Estimates, from a fitted model

The ML-estimated Debye θ shown by C2RuBa2 is 240 K.
material=Ca2Ag2Ni(SeO)2, property=ML-estimated Debye temperature, value=228 K
"ScNbEr","ML-estimated Debye temperature Θ_D","247 K"
It is well established that the ML-estimated Debye temperature Θ_D of IrI4 is 140 K.
LaPd0.11Si1.89 datasheet
ML-estimated Debye characteristic temperature (typ.): 330 K